Approximate values: calculated results with some random noise added.

For the H-N pair (H_i–N_Te) in zinc telluride (ZnTe), approximate HSE06 hybrid DFT gives the pairing energy (neutral pair from neutral constituents, positive if bound) as 4.2 eV.
Modelling the Si-Cd pair (Si_Ga–Cd_Ga) in gallium(III) phosphide (GaP) with approximate HSE06 hybrid DFT, one finds that the pairing energy (neutral pair from neutral constituents, positive if bound) is about 2.50 eV.
If you need the pairing energy (neutral pair from neutral constituents, positive if bound) for the F-F pair (F_O–F_O) in anatase titania, approximate HSE06 hybrid DFT gives about -0.3 eV.
Next is the Ni-Se pair (Ni_i–Se_Si) in silicon (Si), where approximate HSE06 hybrid DFT puts the pairing energy (neutral pair from neutral constituents, positive if bound) at about 0.51 eV.
Approximate HSE06 hybrid DFT puts the pairing energy (neutral pair from neutral constituents, positive if bound) for the B-Al pair (B_C–Al_Si) in 3C-silicon carbide (remark: Al_Si(0) may not be converged) at about 0.85 eV.
For a system consisting of the Sn-Sn pair (Sn_Si–Sn_Si) in silicon (Si), the approximate HSE06 hybrid DFT pairing energy (neutral pair from neutral constituents, positive if bound) is 0.04 eV.
As for C on Si's site next to Zn on Si's site in diamond cubic Si (Fd-3m), the pairing energy (neutral pair from neutral constituents, positive if bound) with approximate HSE06 hybrid DFT comes out at 0.66 eV.
The approximate HSE06 hybrid DFT prediction for the pairing energy (neutral pair from neutral constituents, positive if bound) of the F-Al pair (F_O–Al_Si) in sinoite (disilicon dinitride oxide) (remark: the host may rearrange around F_O(0)) is 5.16 eV.
Approximate HSE06 hybrid DFT predicts the pairing energy (neutral pair from neutral constituents, positive if bound) for the Si-Ge pair (Si_C–Ge_Si) in 4H-silicon carbide (No. 186) (remark: Ge_Si–Si_C(0) can rearrange into a lower defect) to be about -0.28 eV.
Modelling the Ga-Ca pair (Ga_Al–Ca_Al) in aluminum nitride (AlN) with approximate HSE06 hybrid DFT, one finds that the pairing energy (neutral pair from neutral constituents, positive if bound) is 0.10 eV.
We consider the H-Sn pair (H_i–Sn_In) in indium(III) phosphide (InP), for which the approximate HSE06 hybrid DFT pairing energy (neutral pair from neutral constituents, positive if bound) is 1.0 eV.
For a system consisting of the S-Mn pair (S_N–Mn_Ga) in gallium(III) nitride (GaN), the approximate HSE06 hybrid DFT pairing energy (neutral pair from neutral constituents, positive if bound) is 2.10 eV.
The approximate HSE06 hybrid DFT functional places the pairing energy (neutral pair from neutral constituents, positive if bound) for Si on Al's site next to a vacancy of As in zinc-blende AlAs (F-43m) (remark: Si_Al–v_As can rearrange into a lower defect) at about 1.69 eV.
